Properties predicted by machine learning for possibly hypothetical materials (not calculations).

Calculations on ZrNI in R-3m with ML-r2SCAN+rVV10 yield an elastic constant (C33) of 62 GPa. Calculations on Ag2AlTe3 in Cc with ML-r2SCAN+rVV10 yield an elastic constant (C33) of 64 GPa.